About these data: all values are estimated by a machine-learned model of the named method and are neither calculated nor measured. Some random noise has been added.

If ML-r2SCAN is used for the interface between Ag(111) and HfO2(001) (baddeleyite type) containing Cl at 0.55 monolayer coverage (remark: not checked against measurements), the resulting interfacial work of separation is 0.0 J/m².
[ML-HSE06] The binding energy (positive if they attract) (between neutral defects) for the complex formed by a substitutional Pd impurity at the Ge site and a substitutional Ca impurity at the Ge site in zinc-blende SiGe (#216, an ordered alloy) is about 1.28 eV.
For interstitial S at the Si(110) face beneath a layer of Y (remark: an idealized interface), we find the ML-r2SCAN segregation energy (minimum dopant energy over interface sites minus its energy within the semiconductor) to be -4.0 eV.
Note on Ca(001) deposited over F at 2.7 atoms per nm² on rhenium diboride-type ReB2(11-20) (remark: this method has passed no lab check, and failed one on pairs that react): relaxed work of adhesion with ML-r2SCAN+rVV10 is 3.02 J/m².
Q: What is the ML-r2SCAN segregation energy (negative when the best interface site is more stable than a site inside the semiconductor) for the Nb_i defect at the buried interface of a-Al2Hf2O7-covered Si(100) (remark: an idealized interface; a learned potential made the glass)? A: 0.7 eV.
In the case of the Co_Al–N_As center in Al1 As1, the binding energy of the complex (neutral defects, isolated defects minus complex) from ML-HSE06 is -0.10 eV.
In ML-HSE06, the binding energy (positive if they attract) (between neutral defects) associated with interstitial Al next to interstitial C in zinc-blende ZnSe (F-43m) is 3.71 eV.
When the Au(001)-on-Ru-terminated caesium chloride-type RuSi(111) interface carrying Si at an areal density of 11.9 nm^-2 (remark: not checked against measurements) is treated with ML-r2SCAN, the relaxed separation work is about 1.79 J/m².
Property: pairing energy (positive means attraction) for neutral pair from neutral constituents; system: the Sn_{Hf}–B_{i} pair in ferroelectric orthorhombic hafnium oxide; ML-HSE06 value: about 1.04 eV.
In the case of In(101) in contact with Sr-terminated cubic perovskite-type SrVO3(001) across an interface containing 13.7 H atoms per square nanometre (remark: this method has passed no lab check, and failed one on pairs that react), the relaxed work of separation (impurity left on the energetically preferred surface) from ML-r2SCAN+rVV10 is 0.4 J/m².
Modelling Pd(111) bonded to delafossite-type PtCoO2(11-20) with a sheet density of 9.5e14 Si atoms per cm² in between (remark: this method has passed no lab check, and failed one on pairs that react) with ML-r2SCAN+rVV10, one finds that the relaxed adhesion energy (work per area to split the interface, minimized over which surface keeps the impurity) is about 3.1 J/m².
Within ML-HSE06, the pairing energy for neutral defects (positive = bound) for a defect pair of Zn on a lattice site and Co at an interstitial site (Zn<sub>Ge</sub>–Co<sub>i</sub>) in Ge (germanium) comes to about 1.6 eV.
With exchange and correlation described by ML-r2SCAN, the segregation energy (negative when the best interface site is more stable than a site inside the semiconductor) for an interface between CuAl2 and Si(100) containing the Al_i defect (remark: an idealized interface) is about -1.8 eV.
In the ML-r2SCAN description of Cr(110) on N-terminated antiperovskite-type Ti3AlN(001) with 11.9 atoms of O per square nanometre where the two meet (remark: not checked against measurements), the film-substrate work of separation (including relaxation, with the impurity remaining on the surface where it is more stable) is about 2.61 J/m².
With ML-HSE06, the pair binding energy for neutral pair from neutral constituents (positive if bound) for the (Hf_Ge + Bi_Ge) complex in zinc-blende Si0.5Ge0.5 (an ordered alloy) is 0.23 eV.
